| Compound | Symmetry | Functional | Electronic permittivity |
|---|---|---|---|
| Ca2NdRuO6 | Pc | ML-r²SCAN and r²SCAN+rVV10 | 5.15 |
| LaMgB3O7 | Cmme | ML-DFT (r2SCAN) | 3.42 |